Machine-learning estimates.

| crystal | symmetry | method | remark | result |
|---|---|---|---|---|
| a-Hf₂₃.₁Si₄.₆Ti₃.₃Ta₂O₆₇ | - | ML-r2SCAN+rVV10 | a learned potential made the glass | mass density 7.83 g cm⁻³ |
| LiAlGe₅ (101̄) surface | C2 | ML-r²SCAN | - | valence band maximum below the vacuum level 4.39 eV |
| Sr₄Li₁₂Y₄Zn₉Se₂₅ | R3m | ML-r²SCAN | - | heat of formation -1.52 eV/atom |
| Nb₃Pb/AlN(0001) metal-semiconductor junction | - | ML-r²SCAN | - | interfacial energy γ 2.04 J/m2 |
| Ga₀.₃₇₅In₀.₆₂₅As/Ga₀.₁₂₅Al₀.₈₇₅Sb heterojunction, coherently strained to (001)-oriented Al₀.₄₃₇₅Ga₀.₅₆₂₅Sb | - | ML-HSE06 + spin-orbit coupling | this method failed a lab check | valence band offset Ev(In₀.₆₂₅Ga₀.₃₇₅As) − Ev(Al₀.₈₇₅Ga₀.₁₂₅Sb) -0.05 eV |
| magnesium in tantalum at 900 K | - | ML-r²SCAN | - | free energy change per solute atom on segregation from the bulk to grain boundaries -0.62 eV |
| Sc8C3O | R-3m | ML-r²SCAN | - | estimated Eg 0.00 eV |
| double perovskite Ca₃OsO₆ | - | ML-HSE06 | - | estimated Eg 1.06 eV |
| β-Al0.5Ga1.5O3/β-Al0.75In0.5Ga0.75O3 on β-AlGaO3(010) | - | an ML model of a dielectric-dependent hybrid + spin-orbit coupling | this method failed a lab check | conduction band offset Ec(β-Al₀.₇₅In₀.₅Ga₀.₇₅O₃) − Ec(β-Al₀.₅Ga₁.₅O₃) -0.66 eV |
| Ba₂NF(0001) [R3̄m]/Sr₂In₂O₅(100) [Ima2] heterointerface | - | ML-r2SCAN+rVV10 with HSE06 band edges | - | valence band offset Ev(Ba₂NF) − Ev(Sr₂In₂O₅) 1.21 eV |
| AlGeAsTe | R3m | ML-r2SCAN+rVV10, quasi-harmonic to first order | - | mean linear thermal expansion coefficient at room temperature from r2SCAN 7.3 10⁻⁶/K |
| WTiZn metallic glass (atomic ratio W:Ti:Zn = 56:40:4) | - | ML-r²SCAN | a learned potential made the glass | mass density 12.69 g cm⁻³ |